Predictions of a model fitted to DFT for materials that may not exist:

compound  space group  theory  sound velocity v_T (shear mode) [km/s]
monoclinic Y3NiTa3 intermetallic  C2/m, monoclinic  ML-r2SCAN meta-GGA  1.96
triclinic AgSbSe3  P-1, triclinic  ML-r2SCAN+rVV10  1.24
TaNbVCu7P2  Cm  ML-r2SCAN meta-GGA  2.91
tetragonal Ba4YCuCr2O12  P4/mmm, tetragonal  ML-r2SCAN meta-GGA  3.29
monoclinic sodium lanthanum aluminum bromide (Na2LaAl3Br14)  P2/m, monoclinic  ML-r2SCAN+rVV10  1.26
orthorhombic aluminum thorium fluoride (AlThF7)  P212121, orthorhombic  ML-r2SCAN meta-GGA  2.75
Ti3WC4  Pm  ML-r2SCAN meta-GGA  5.19
rhombohedral lanthanum yttrium zirconium arsenide (LaYZr3As3)  R-3m, rhombohedral  ML-r2SCAN+rVV10  2.81
trigonal Na2ZnGa2 intermetallic  P-3m1, trigonal  ML-r2SCAN meta-GGA  2.22
tetragonal cesium strontium hydride (Cs2SrH4)  I4/mmm, tetragonal  ML-r2SCAN meta-GGA  1.72
trigonal BaGdAl4 intermetallic  P-3m1, trigonal  ML-r2SCAN meta-GGA  2.96
orthorhombic Hf5In intermetallic  Cmmm, orthorhombic  ML-r2SCAN meta-GGA  1.97
orthorhombic scandium molybdenum germanide (Sc2Mo3Ge4)  Pnma, orthorhombic  ML-r2SCAN meta-GGA  3.49
tetragonal Ga5Co4Ag intermetallic  P4/mmm, tetragonal  ML-r2SCAN meta-GGA  2.52
H10Se10S10BrClO6  P-1  ML-r2SCAN+rVV10  1.55
hexagonal Ca2MnNi3 intermetallic  P6mm, hexagonal  ML-r2SCAN meta-GGA  2.72
BaB12H12  P31c  ML-r2SCAN meta-GGA  2.31
monoclinic Ta4Mn8Te21As3  C2/m, monoclinic  ML-r2SCAN+rVV10  1.52
tetragonal Hf2MnAl intermetallic  P4/mmm, tetragonal  ML-r2SCAN meta-GGA  2.75
cubic SmCoSn2 intermetallic  I-43m, cubic  ML-r2SCAN meta-GGA  2.16
GaCoO3  Pnma  ML-r2SCAN meta-GGA  4.33
orthorhombic HoTa18Fe3Ru15 intermetallic  Pca21, orthorhombic  ML-r2SCAN meta-GGA  2.63
K6HoRh9S14  R3m  ML-r2SCAN meta-GGA  2.36
TlAg2S2  I4/mmm  ML-r2SCAN meta-GGA  1.33